Estimates, from a fitted model

Columns: ML-estimated band-gap energy [eV]; ML-estimated highest phonon frequency [cm-1]; ML-estimated dielectric constant; ML-estimated Debye temperature [K]; ML-estimated T_m [K]
LiTiPb3S4: 1.40 426 29 180 1055
In2Ge0.9Sn0.1Te3: 0.75 183 43 168 830
Pb0.68Sn0.32S: 0.75 166 160 205 1111
KAg5Se3: 0.78 200 15 160 1079
Cs0.9K0.1: 3.31 146 4.1 43.2 313
CdSiAs1.84P0.16 [I-42d]: 1.59 431 13 283 1109
Cl2Sn3S3: 1.80 324 28 202 775
Zn0.88Cd0.12Te: 2.17 191 10 214 1404
TiLa4Se4CO6: 1.25 1143 20 275 1551
CaCrSe4: 1.01 319 13 220 1138
CsHS: 4.45 2217 7.0 150 619
EuHgSiSe4: 2.16 404 13 177 1142
Zn0.68Cd0.32Te: 1.98 185 10 198 1324
HLa2LiS4 [Cmcm]: 2.98 890 18 293 1396
CoSb2.85As0.15: 0.24 280 33 311 1096
KInTiO4: 3.81 800 13 407 1595